Properties predicted by machine learning for known or invented materials.

a-Al2O3–crystalline TaC interface by ML-r2SCAN meta-GGA (remark: a learned potential made the glass; this method failed a lab check) => eWF 3.80 eV
Im-3m Fe(111) on P42/mnm Bi2MgO6(101) by ML-r2SCAN+rVV10 with HSE06 band edges (remark: this method failed a lab check) => Schottky barrier height for electrons -1.04 eV
Sn(100) on top of GeO2(100) (rutile type) by ML-r2SCAN+rVV10 with HSE06 band edges => Schottky barrier height for electrons -0.30 eV
CuAl2SbS4 (space group I-42m) by ML-r2SCAN meta-GGA => shear modulus μ 24.6 GPa